According to ML-r²SCAN, monoclinic LiSbTe3O12(0 1 1) (#3) (from the bulk band edges) has an ionisation energy of 8.70 eV.